Machine-learning estimates, not calculations

ML-DFT-HSE06 gives an Al-on-Ge substitution neighboring a F interstitial in zinc-blende SiGe (compositionally ordered alloy) an association energy (> 0 is attractive) for Al_Ge (q = -1) + F_i (q = +1) -> (Al_Ge-F_i) (q = 0) of 1.06 eV.
ML-DFT-HSE06 gives a C-on-N substitution neighboring a Nb-on-Al substitution in wurtzite aluminum nitride [P6_3mc] an association energy (> 0 is attractive) for C_N (q = -1) + Nb_Al (q = +1) -> (C_N-Nb_Al) (q = 0) of 1.17 eV.
estimated DFT-HSE06 gives a Li-on-Zr substitution neighboring a C interstitial in HZO [Pc] (compositionally ordered alloy) an association energy (> 0 is attractive) for Li_Zr (q = -3) + C_i (q = +4) -> (Li_Zr-C_i) (q = +1) of 4.22 eV.
ML-estimated DFT-HSE06 gives a Ga-on-O substitution neighboring a C interstitial in rutile stannic oxide [P4_2/mnm] an association energy (> 0 is attractive) for neutral defects of 2.32 eV.
ML-DFT-HSE06 predicts that a W-on-Be substitution neighboring a N interstitial in wurtzite beryllia has an association energy (> 0 is attractive) for W_Be (q = +3) + N_i (q = +2) -> (W_Be-N_i) (q = +5) of -3.44 eV.
surrogate DFT-HSE06 gives a Li interstitial neighboring a Zn self-interstitial in wurtzite zinc(II) oxide an association energy (> 0 is attractive) for Li_i (q = +1) + Zn_i (q = +2) -> (Li_i-Zn_i) (q = +3) of -0.82 eV.
ML-DFT-HSE06 predicts that a Se-on-O substitution neighboring a Si-on-Hf substitution in hafnia [Pca2_1] has an association energy (> 0 is attractive) for neutral defects of 1.66 eV.
estimated DFT-HSE06 predicts that a C-on-O substitution neighboring an Y-on-Ga substitution in monoclinic gallium(III) oxide has an association energy (> 0 is attractive) for C_O (q = +4) + Y_Ga (q = 0) -> (C_O-Y_Ga) (q = +4) of -0.44 eV.
ML-estimated DFT-HSE06 predicts that Au on a lattice site neighboring Pt on a lattice site in silicon-I has an association energy (> 0 is attractive) for Au_Si (q = -1) + Pt_Si (q = -1) -> (Au_Si-Pt_Si) (q = -2) of 1.39 eV.
ML-estimated DFT-HSE06 gives a Hf-on-Ti substitution neighboring a La-on-Ti substitution in rutile titania [P4_2/mnm] an association energy (> 0 is attractive) for neutral defects of -0.06 eV.
surrogate DFT-HSE06 predicts that a Mo-on-La substitution neighboring a Si-on-La substitution in A-type lanthana has an association energy (> 0 is attractive) for EF at midgap of 0.38 eV.
ML-DFT-HSE06 gives a Si-on-Zr substitution neighboring a Mn interstitial in monoclinic zirconium dioxide an association energy (> 0 is attractive) for neutral defects of 1.05 eV.